Rough figures, taken from calculations and perturbed at random

Task: estimate the approximate HSE06 result for the C_Si-V_Si complex in zinc-blende SiGe (F-43m) (an ordered alloy) (remark: C_Si–v_Si(-2) can rearrange into a lower defect; C_Si–v_Si can rearrange into a lower defect; C_Si(0) can rearrange into a lower defect).
Answer: binding energy with the Fermi level at the conduction band's bottom 0.42 eV